compound, symmetry, system, theory, remark, result
a-SiO₂/a-HfO₂ (oxide layer: 75% Pm + 25% Be), -, -, ML-r²SCAN, a learned potential made the glass; this method failed a lab check; the HfO2 is largely crystalline, threshold voltage shift -0.442 V
Zn4CuNiSn3Se3F24, P-1, -, ML-r²SCAN+U and HSE06, -, static dielectric constant ε_0 7.5
Ce2PuP2Sb2, C2/m, -, ML-r²SCAN, -, formation enthalpy -1.30 eV/atom
HfTe₂(0001)/AlN(112̄0) interface, -, -, ML-r²SCAN+rVV10, this method failed a lab check, work per unit area to separate the interface into two free surfaces 0.34 J m-2
rubidium metaphosphate, "Pnma, #62", -, ML-HSE, -, predicted band gap 6.71 eV
copper uranium telluride Cu₂UTe₃, "C2/m, #12", -, ML-r²SCAN, -, plasma frequency 0.67 eV
NaLi₂TlMo₂O₈, "P1, #1", Mo interstitial, ML-r²SCAN with HSE06 band edges, further charges may be stable, (+1/0) level relative to the valence band maximum 3.76 eV
scandium palladium germanide ScPd₂Ge, "Cmcm, #63", -, ML-r²SCAN, -, formation enthalpy -0.85 eV/atom
HfS2, P-3m1, "interstitial H, in the growth that favours it most", ML-r²SCAN+rVV10 with HSE06 band edges, further charges may be stable, midgap formation energy 0.95 eV
intermetallic CaMg₂Pd₂Sn₂, "R3̄m, #166", -, ML-r²SCAN, -, formation enthalpy -0.63 eV/atom
potassium thallium copper bromide KTlCu₂Br₄, "P2₁3, #198", -, ML-HSE, -, predicted band gap 3.85 eV
intermetallic La₃ZrAl₆Ga₆ (211) surface, "P4̄2m, #111", -, ML-r²SCAN, -, surface energy γ 0.96 J m-2